Output of a DFT surrogate for possibly hypothetical materials (not first-principles results):

According to ML-r2SCAN with HSE06 band edges, TaB2 on GaN(10-10) (remark: this method failed a lab check) has an electron injection barrier of 0.62 eV.